compound; symmetry; theory; predicted least direct gap [eV]
rhombohedral AgCl₆HfTl; R3m, rhombohedral; ML-HSE06; 4.48